Learned estimates of DFT results for known or invented materials.

[ML-r2SCAN] orthorhombic PtHoGe2 (Immm), (100) surface plane: surface energy = 1.28 J/m2
[ML-r2SCAN] monoclinic CeLiO2 (P21/c), (103) surface plane: surface energy = 0.85 J/m2
[ML-r2SCAN] Ca2Sb2Te5 (P212121), (010) surface: surface energy = 0.28 J/m2
[ML-r²SCAN+rVV10] trigonal Bi2Cs3F6Br3 (P-3m1), (10-12) surface plane: surface energy = 0.23 J/m2